| crystal | symmetry | theory | imaginary dielectric function ε2 (interband only) at 0.5 eV |
|---|---|---|---|
| Al1 Cu24 Ge10 S5 | Imm2 | ML-r2SCAN | 63 |
| Re3 Rh4 Sb1 | Pmma | ML-r2SCAN | 73 |